# Properties predicted by machine learning for known or invented materials

Calculations on amorphous SiO₂/HfO₂ with a mixed-oxide dipole layer (75% Be, 25% Nb) with ML-r²SCAN (remark: a learned potential made the glass; this method failed a lab check; the HfO2 is largely crystalline) yield a Vt shift of 0.086 V.
With ML-r²SCAN, we obtain for amorphous SiO₂/HfO₂ with a mixed-oxide dipole layer (75% La, 25% W) (remark: a learned potential made the glass; this method failed a lab check; the HfO2 is largely crystalline) a Vt shift of -0.503 V.
With ML-r²SCAN, we obtain for amorphous SiO₂/HfO₂ with a mixed-oxide dipole layer (75% Cs, 25% V) (remark: a learned potential made the glass; this method failed a lab check; the HfO2 is largely crystalline) a Vt shift of -1.718 V.
Calculations on amorphous SiO₂/HfO₂ with a mixed-oxide dipole layer (75% Ba, 25% Pb) with ML-r²SCAN (remark: a learned potential made the glass; this method failed a lab check; the HfO2 is largely crystalline) yield a Vt shift of -1.317 V.
Calculations on amorphous SiO₂/HfO₂ with a mixed-oxide dipole layer (50% Sn, 50% Sr) with ML-r²SCAN (remark: a learned potential made the glass; this method failed a lab check; the HfO2 is largely crystalline) yield a Vt shift of -0.634 V.
Calculations on amorphous SiO₂/HfO₂ with a mixed-oxide dipole layer (50% Li, 50% U) with ML-r²SCAN (remark: a learned potential made the glass; this method failed a lab check; the HfO2 is largely crystalline) yield a Vt shift of -0.594 V.
With ML-r²SCAN, we obtain for amorphous SiO₂/HfO₂ with a mixed-oxide dipole layer (75% Pb, 25% Eu) (remark: a learned potential made the glass; this method failed a lab check; the HfO2 is largely crystalline) a Vt shift of -0.800 V.
With ML-r²SCAN, we obtain for amorphous SiO₂/HfO₂ with a mixed-oxide dipole layer (75% Sc, 25% Al) (remark: a learned potential made the glass; this method failed a lab check; the HfO2 is largely crystalline) a Vt shift of -0.073 V.
With ML-r²SCAN, we obtain for an amorphous SiO₂/HfO₂ stack with an oxide layer whose cations are 50% dysprosium and 50% radium at a combined areal density of 3.6×10¹⁴ cm⁻² (remark: a learned potential made the glass; this method failed a lab check; the HfO2 is largely crystalline) a Vt shift of -0.767 V.
Calculations on amorphous SiO₂/HfO₂ with a mixed-oxide dipole layer (50% Lu, 50% Zr) with ML-r²SCAN (remark: a learned potential made the glass; this method failed a lab check; the HfO2 is largely crystalline) yield a Vt shift of -0.143 V.
With ML-r²SCAN, we obtain for amorphous SiO₂/HfO₂ with a mixed-oxide dipole layer (75% Sr, 25% Th) (remark: a learned potential made the glass; this method failed a lab check; the HfO2 is largely crystalline) a Vt shift of -0.984 V.
With ML-r²SCAN, we obtain for amorphous SiO₂/HfO₂ with a mixed-oxide dipole layer (75% Tl, 25% Zr) (remark: a learned potential made the glass; this method failed a lab check; the HfO2 is largely crystalline) a Vt shift of -0.977 V.
Calculations on an amorphous SiO₂/HfO₂ stack with an oxide layer whose cations are 50% thallium and 50% niobium at a combined areal density of 3.6×10¹⁴ cm⁻² with ML-r²SCAN (remark: a learned potential made the glass; this method failed a lab check; the HfO2 is largely crystalline) yield a Vt shift of -0.644 V.
Calculations on amorphous SiO₂/HfO₂ with a mixed-oxide dipole layer (75% Pa, 25% Sr) with ML-r²SCAN (remark: a learned potential made the glass; this method failed a lab check; the HfO2 is largely crystalline) yield a Vt shift of -0.366 V.
Calculations on amorphous SiO2/HfO2 with an oxide layer of 75% Y and 25% C with ML-r²SCAN (remark: a learned potential made the glass; this method failed a lab check; the HfO2 is largely crystalline) yield a Vt shift of -0.385 V.
Calculations on amorphous SiO₂/HfO₂ with a mixed-oxide dipole layer (75% Lu, 25% Th) with ML-r²SCAN (remark: a learned potential made the glass; this method failed a lab check; the HfO2 is largely crystalline) yield a Vt shift of -0.255 V.
Calculations on amorphous SiO₂/HfO₂ with a mixed-oxide dipole layer (75% Gd, 25% Tb) with ML-r²SCAN (remark: a learned potential made the glass; this method failed a lab check; the HfO2 is largely crystalline) yield a Vt shift of -0.440 V.
With ML-r²SCAN, we obtain for amorphous SiO₂/HfO₂ with a mixed-oxide dipole layer (75% Mo, 25% Al) (remark: a learned potential made the glass; this method failed a lab check; the HfO2 is largely crystalline) a Vt shift of -0.076 V.
With ML-r²SCAN, we obtain for amorphous SiO2/HfO2 with an oxide layer of 75% Ta and 25% P (remark: a learned potential made the glass; this method failed a lab check; the HfO2 is largely crystalline) a Vt shift of -0.307 V.
With ML-r²SCAN, we obtain for amorphous SiO₂/HfO₂ with a mixed-oxide dipole layer (75% Ta, 25% Pb) (remark: a learned potential made the glass; this method failed a lab check; the HfO2 is largely crystalline) a Vt shift of -0.377 V.
With ML-r²SCAN, we obtain for amorphous SiO2/HfO2 with an oxide layer of 50% Ce and 50% Tl, at 10.9×10¹⁴ cations/cm² (remark: a learned potential made the glass; this method failed a lab check; the HfO2 is largely crystalline) a Vt shift of -0.683 V.
Calculations on amorphous SiO₂/HfO₂ with a mixed-oxide dipole layer (75% Cs, 25% Mg) with ML-r²SCAN (remark: a learned potential made the glass; this method failed a lab check; the HfO2 is largely crystalline) yield a Vt shift of -1.871 V.
Calculations on amorphous SiO₂/HfO₂ with a mixed-oxide dipole layer (75% Ac, 25% Ba) with ML-r²SCAN (remark: a learned potential made the glass; this method failed a lab check; the HfO2 is largely crystalline) yield a Vt shift of -0.826 V.
With ML-r²SCAN, we obtain for amorphous SiO₂/HfO₂ with a mixed-oxide dipole layer (75% Ca, 25% Ge) (remark: a learned potential made the glass; this method failed a lab check; the HfO2 is largely crystalline) a Vt shift of -0.689 V.
With ML-r²SCAN, we obtain for amorphous SiO2/HfO2 with an oxide layer of 75% Dy and 25% Sn (remark: a learned potential made the glass; this method failed a lab check; the HfO2 is largely crystalline) a Vt shift of -0.311 V.
Calculations on amorphous SiO₂/HfO₂ with a mixed-oxide dipole layer (50% In, 50% Sr) with ML-r²SCAN (remark: a learned potential made the glass; this method failed a lab check; the HfO2 is largely crystalline) yield a Vt shift of -0.776 V.
With ML-r²SCAN, we obtain for amorphous SiO₂/HfO₂ with a mixed-oxide dipole layer (75% Ca, 25% Tm) (remark: a learned potential made the glass; this method failed a lab check; the HfO2 is largely crystalline) a Vt shift of -0.739 V.
Calculations on amorphous SiO₂/HfO₂ with a mixed-oxide dipole layer (75% Pm, 25% Nb) with ML-r²SCAN (remark: a learned potential made the glass; this method failed a lab check; the HfO2 is largely crystalline) yield a Vt shift of -0.404 V.
With ML-r²SCAN, we obtain for amorphous SiO₂/HfO₂ with a mixed-oxide dipole layer (75% Sn, 25% B) (remark: a learned potential made the glass; this method failed a lab check; the HfO2 is largely crystalline) a Vt shift of -0.041 V.
Calculations on amorphous SiO2/HfO2 with an oxide layer of 75% Gd and 25% Dy with ML-r²SCAN (remark: a learned potential made the glass; this method failed a lab check; the HfO2 is largely crystalline) yield a Vt shift of -0.433 V.
With ML-r²SCAN, we obtain for amorphous SiO2/HfO2 with an oxide layer of V, at 3.6×10¹⁴ cations/cm² (remark: a learned potential made the glass; this method failed a lab check; the HfO2 is largely crystalline) a Vt shift of -0.233 V.
Calculations on amorphous SiO₂/HfO₂ with a mixed-oxide dipole layer (75% Y, 25% Ce) with ML-r²SCAN (remark: a learned potential made the glass; this method failed a lab check; the HfO2 is largely crystalline) yield a Vt shift of -0.442 V.